The numbers that follow are not calculations or measurements: all are machine-learned estimates of what the specified method would give. Some random noise has been added.

The table lists the ML-r2SCAN segregation energy (minimum dopant energy over interface sites minus its energy within the semiconductor) for an interstitial Au atom at the junction of NbH2 and Si(110) (remark: an idealized interface) as -3.0 eV.
Using ML-r2SCAN, we find that the segregation energy (dopant energy at the best interface site minus that inside the semiconductor) for an interface between Ti2In5 (relaxed from COD 7222709) and Si(001) containing the B interstitial (remark: an idealized interface) is about -3.7 eV.
[ML-HSE06] The pair binding energy (neutral charge states, negative if unbound) for the Al_i defect adjacent to substitutional Sc in silicon is about 2.3 eV.
According to ML-HSE06, the pair binding energy for monolayer MoSe2 containing the Ta-on-Mo substitution and the Mo monovacancy as nearest neighbours (remark: all defects neutral) equals 0.6 eV.
For the interstitial-to-cluster binding energy of an extra Na atom between lattice sites held at a vacancy whose nearest neighbours include three Se in Si (Fd-3m) (remark: all defects neutral), ML-HSE06 yields 2.4 eV.
If you need the defect-defect binding energy for a defect pair in SiGe, ordered as zinc blende (the real alloy is random) with Au occupying one Si site next to substitutional Cu on the Ge site (remark: all defects neutral), ML-HSE06 gives 0.7 eV.
Modelling the 1NN complex of one N atom in an interstitial position with the Fe-on-Zr substitution in ZrO2 with ML-HSE06, one finds that the complex binding energy (sum of the two neutral formation energies minus that of the neutral pair) is 2.58 eV.
The entry for Ta substituting for Si next to one Hf atom in place of a host Ge atom in SiGe, ordered as zinc blende (the real alloy is random) records the ML-HSE06 neutral-pair binding energy (positive when the pair is more stable than its separate neutral parts) as 2.4 eV.
For the interfacial segregation energy (energy at the preferred interface site, taking the semiconductor interior as zero) of an extra W atom between lattice sites at the junction of amorphous Sc0.9Al0.1O1.5 and Si(001) (remark: an idealized interface; a learned potential made the glass), ML-r2SCAN yields about 0.36 eV.
Modelling Na at an interstitial site adjacent to Ta at an interstitial site in silicon (remark: all defects neutral) with ML-HSE06, one finds that the binding energy is 0.90 eV.
For the Sb/Si(001) heterointerface hosting interstitial N (remark: an idealized interface), we find the ML-r2SCAN segregation energy per dopant atom to be -0.86 eV.
The ML-r2SCAN segregation energy (best interface site versus semiconductor bulk, negative values favour pile-up) for a substitutional N atom where WSi2 (MoSi2 type) meets SiGe(001) (remark: an idealized interface) is about -1.6 eV.
For a complex of Mg on the Sn sublattice and the Fe_i defect at nearest-neighbour separation in rutile SnO2 (remark: all defects neutral), we find the ML-HSE06 pairwise binding energy to be about 4.4 eV.
Result for a layer of Pt(111) on a substrate of ZrO2(001) (tetragonal zirconia structure) with B at a dose of 2.6e14 cm^-2 sandwiched between them (remark: not checked against measurements), ML-r2SCAN level, relaxed work of adhesion: 1.20 J/m2.
The segregation energy (energy change on moving the dopant from inside the semiconductor to its most stable interface site) obtained with ML-r2SCAN for an extra Fe atom between lattice sites located at the SiGe(001)/NiGa (CsCl type) boundary (remark: an idealized interface) is about -2.3 eV.
Question: For interstitial Zr at the plane of contact between V3B2 (relaxed from COD 1510850) and Si(001) (remark: an idealized interface), what is the dopant segregation energy in ML-r2SCAN? Answer: about -2.77 eV.
ML-HSE06 total association energy (energy released when the vacancy and all dopants come together, all species neutral) for a vacancy with two Bi and two Se on neighbouring lattice sites in silicon: about 8.8 eV.
Here the neutral complex binding energy for AlAs (F-43m) containing an interstitial Mo atom and H at an interstitial site as nearest neighbours is given by ML-HSE06 as about 1.62 eV.
